Neither calculated nor measured, every value below is a machine-learned model's estimate of what the named method would find. Some random noise has been added.

The separation energy per unit area (after relaxation, impurity kept on the side that minimizes the energy) that ML-predicted r2SCAN assigns to the Mo(110)/B-ended TiB2(0001) (aluminium diboride structure) interface with H at a dose of 5.5e14 cm^-2 (remark: not checked against measurements) is about 4.3 J/m2.
At the ML-predicted HSE06 level, the trapping energy (energy released when the neutral cluster binds one more neutral interstitial) for Ge (Fd-3m) containing interstitial Mn attached to a vacant site bordered by two Te in substitutional positions is 2.6 eV.
Question: For substitutional S on the O site in the first coordination shell of the C interstitial in BeO (P63mc), what is the neutral-pair binding energy (positive when the pair is more stable than its separate neutral parts) in ML-predicted HSE06? Answer: 0.5 eV.
Question: For a cluster of one P and two Al substituted next to a vacancy in silicon (remark: all defects neutral), what is the total vacancy-dopant binding energy in ML-predicted HSE06? Answer: 4.0 eV.
